Values estimated by a neural network for known or invented materials:

With ML-GGA-PBEsol, we obtain for Y₂ScN₃ (yttrium scandium nitride) (No. 186) a bulk modulus of 153 GPa.